Surrogate-model predictions

According to ML-HSE06, the Cl_i defect next to Ag substituting for Si in diamond cubic Si in Fd-3m has a binding energy in the neutral charge state of 1.56 eV.
According to estimated r2SCAN, Br in interstitial configuration [+1] in LiTaO3 in R3c (rhombohedral) has a kinetic barrier to long-range diffusion of 1.04 eV.
At the ML-estimated HSE06 level, the nearest-neighbour configuration of one B atom in place of a host C atom and an extra F atom between lattice sites in 4H-SiC in P63mc shows a pair binding energy at total charge 0 of 1.9 eV.
At the surrogate HSE06 level, the As_N-Ga_N pair in beta-Si3N4 in P63/m shows a binding energy, neutral complex from neutral partners of 0.76 eV.